Values estimated by a neural network for known or invented materials

junction between lanthanum gallate and CaHf0.75Ti0.25O3 grown on K0.5Na0.5NbO3(001) by an ML model of a dielectric-dependent hybrid + SOC (remark: this method failed a lab check) -> hole barrier from the first layer into the second 0.24 eV
junction between β-Al1.25In0.5Ga0.25O3 and β-(In0.125Ga0.875)2O3 grown on β-AlGaO3(001) by an ML model of a dielectric-dependent hybrid + SOC (remark: this method failed a lab check) -> hole barrier from the first layer into the second -0.09 eV
β-Al0.25In0.25Ga1.5O3/β-Al1.25Ga0.75O3 on β-Ga2O3(001) by an ML model of a dielectric-dependent hybrid + SOC (remark: this method failed a lab check) -> hole barrier from the first layer into the second 0.20 eV
junction between Ca0.5Pb0.5Zr0.25Ti0.75O3 and calcium stannate grown on LaAl0.75Sc0.25O3(001) by an ML model of a dielectric-dependent hybrid + SOC (remark: this method failed a lab check) -> hole barrier from the first layer into the second 2.17 eV
K0.5Ag0.5Ta0.75Nb0.25O3/BaHf0.75Sn0.25O3 on LaSc0.75In0.25O3(001) by an ML model of a dielectric-dependent hybrid + SOC (remark: this method failed a lab check) -> hole barrier from the first layer into the second 0.63 eV
junction between strontium zirconate and La0.5Y0.5Al0.5Lu0.5O3 grown on NaNbO3(001) by an ML model of a dielectric-dependent hybrid + SOC (remark: this method failed a lab check) -> hole barrier from the first layer into the second -0.70 eV
KTa0.75Nb0.25O3/La0.5Bi0.5GaO3 on SrHf0.25Ge0.75O3(001) by an ML model of a dielectric-dependent hybrid + SOC (remark: this method failed a lab check) -> hole barrier from the first layer into the second -0.82 eV
junction between calcium stannate and Ca0.5Pb0.5SnO3 grown on SrTiO3(001) by an ML model of a dielectric-dependent hybrid + SOC (remark: this method failed a lab check) -> hole barrier from the first layer into the second -1.62 eV
KNbO3/PbTiO3 on BaTiO3(001) by an ML model of a dielectric-dependent hybrid + SOC (remark: this method failed a lab check) -> hole barrier from the first layer into the second -0.98 eV
junction between K0.5Ag0.5NbO3 and Ba0.5Pb0.5ZrO3 grown on BaTiO3(001) by an ML model of a dielectric-dependent hybrid + SOC (remark: this method failed a lab check) -> hole barrier from the first layer into the second -0.35 eV
junction between β-(Al0.125Ga0.875)2O3 and β-Ga2O3 grown on β-AlIn0.25Ga0.75O3(−201) by an ML model of a dielectric-dependent hybrid + SOC (remark: this method failed a lab check) -> hole barrier from the first layer into the second -0.03 eV
junction between β-(Al0.75In0.25)2O3 and β-(Al0.25Ga0.75)2O3 grown on β-Al0.25Ga1.75O3(001) by an ML model of a dielectric-dependent hybrid + SOC (remark: this method failed a lab check) -> hole barrier from the first layer into the second -0.25 eV
junction between β-Al0.75In0.25GaO3 and β-(Al0.25Ga0.75)2O3 grown on β-Ga2O3(010) by an ML model of a dielectric-dependent hybrid + SOC (remark: this method failed a lab check) -> hole barrier from the first layer into the second -0.06 eV
junction between β-(Al0.375Ga0.625)2O3 and β-AlIn0.5Ga0.5O3 grown on β-Al1.5In0.5O3(001) by an ML model of a dielectric-dependent hybrid + SOC (remark: this method failed a lab check) -> hole barrier from the first layer into the second -0.10 eV
junction between Sr0.5Pb0.5TiO3 and sodium antimonate grown on SrHf0.25Ti0.75O3(001) by an ML model of a dielectric-dependent hybrid + SOC (remark: this method failed a lab check) -> hole barrier from the first layer into the second 1.75 eV
β-Al0.5In0.25Ga1.25O3/β-Al1.5Ga0.5O3 on β-Al1.5In0.25Ga0.25O3(010) by an ML model of a dielectric-dependent hybrid + SOC (remark: this method failed a lab check) -> hole barrier from the first layer into the second 0.28 eV